compound & space group & case & functional & remark & E(+1/0) - E_VBM [eV] \\
\hline
monoclinic Zn3Cr2O9 & No. 11 & Cr antisite on the Zn site (Cr_Zn) & ML-HSE & further charges may be stable & 2.83 \\
orthorhombic LaYTe3 & No. 63 & substitutional F impurity at the Te site (F_Te) & ML-r2SCAN+rVV10 with HSE06 band edges & further charges may be stable & 0.48 \\
orthorhombic KUTaO6 & No. 74 & Ta interstitial (Ta_i) & ML-HSE & further charges may be stable & 2.99 \\
rhombohedral Mg3WO6 & No. 148 & substitutional Sc impurity at the Mg site (Sc_Mg) & ML-r2SCAN with HSE06 band edges & further charges may be stable & 3.79 \\
tetragonal GaAlAs2 & No. 115 & As interstitial (As_i) & ML-r2SCAN+rVV10 with HSE06 band edges & further charges may be stable & 0.80 \\
monoclinic PbTiO3 & No. 9 & Pb interstitial (Pb_i) & ML-HSE & further charges may be stable & 3.01 \\
monoclinic Ba3Al2As4 & No. 15 & As interstitial (As_i) & ML-r2SCAN+rVV10 with HSE06 band edges & further charges may be stable & 0.39 \\
orthorhombic CaZn2S3 & No. 44 & substitutional Li impurity at the Ca site (Li_Ca) & ML-DD-RSH-CAM & further charges may be stable & 0.76 \\